an ML model of a dielectric-dependent hybrid + spin-orbit coupling gives the Sr0.5Pb0.5Hf0.5Ge0.5O3/CaSnO3 heterojunction, pseudomorphic on SrTiO3(001) (remark: this method failed a lab check) a conduction band offset (CaSnO3 relative to Sr0.5Pb0.5Hf0.5Ge0.5O3) of -0.57 eV.